Machine-learning estimates, not calculations

4H-SiC, Al_C-H_i by surrogate HSE06 hybrid DFT (remark: shallow levels aren't counted) => transition level above valence band (+2/+1) 0.32 eV
2H-WSe2, Ti_W-Cu_i by ML-estimated HSE06 hybrid DFT (remark: shallow levels aren't counted) => transition level above valence band (0/-1) 0.29 eV
diamond cubic Si, In_Si-Lu_Si by ML-predicted HSE06 hybrid DFT (remark: shallow levels aren't counted) => transition level above valence band (+1/0) 0.23 eV
wurtzite GaN, C_i-H_i by estimated HSE06 hybrid DFT (remark: shallow levels aren't counted) => transition level above valence band (+3/+1) 0.49 eV
beta-Ga2O3 (space group C2/m), N on O's site next to Re on Ga's site by ML-estimated HSE06 hybrid DFT (remark: shallow levels aren't counted) => transition level above valence band (+5/+3) 0.38 eV
monoclinic HfO2, Fe_Hf-N_O by ML-predicted HSE06 hybrid DFT (remark: shallow levels aren't counted) => transition level above valence band (+1/-1) 2.25 eV
hafnon (HfSiO4), F_O-Y_Hf by ML-predicted HSE06 hybrid DFT (remark: shallow levels aren't counted) => transition level above valence band (0/-2) 5.91 eV
wurtzite ZnO (space group P6_3mc, no. 186), V_Zn-C_i by ML-estimated HSE06 hybrid DFT (remark: shallow levels aren't counted) => transition level above valence band (+1/0) 0.89 eV
zinc-blende AlAs (space group F-43m, no. 216), Ti_Al-C_i by ML-estimated HSE06 hybrid DFT (remark: shallow levels aren't counted) => transition level above valence band (-1/-2) 2.09 eV
hexagonal La2O3 (space group P-3m1), Ag on La's site next to Si on La's site by ML-predicted HSE06 hybrid DFT (remark: shallow levels aren't counted) => transition level above valence band (0/-1) 1.21 eV
cubic Y2O3 (space group Ia-3, no. 206), Si_Y-Cl_i by surrogate HSE06 hybrid DFT (remark: shallow levels aren't counted) => transition level above valence band (+2/+1) 1.9 eV
h-BN, Cu_i-N_i by ML-estimated HSE06 hybrid DFT (remark: shallow levels aren't counted) => transition level above valence band (-1/-2) 4.88 eV